Estimates, from a fitted model

# ML-estimated band-gap energy [electron-volts]
Na₂BaHfS₄, 3.37
GdSbPt (No. 216), 0.18
Rb₃La₆In₂Ag₁₁Te₁₉, 1.04
EuLiP₀.₈As₀.₂Se₄ (No. 40), 1.82
NbCoS₃, 0.31
K₀.₉₅Cs₀.₀₅I, 5.97
Fe₀.₁₁Mn₂.₈₉F₄, 4.85
MgAsS₃, 2.70
MgY₂S₄, 3.31
Tl₃TaSe₀.₄S₃.₆, 2.05
ordered Si₀.₅Ge₀.₅Te₂, 0.62
Na2TaAgS4, 2.77
SrTiMo₂O₉ (No. 4), 2.78
CsSn₀.₇₉Ge₀.₂₁Br₃, 1.89
Ca₃Tb₂P₄S₁₆, 2.99
CaMg2WO6, 3.76
CsIn₀.₉W₁.₁O₆ (No. 227), 3.78
K₃V₂Ag₃S₈, 1.55
KPbBr₃, 2.89
Mg₀.₉₉Ga₀.₀₁Se, 4.64
ErMg₂Ga₂Ag₃Se₈, 2.07
K₀.₉Cs₀.₁ClO₄, 7.97
LiEu0.95Ca0.05Bi, 0.44
CrN2, 1.01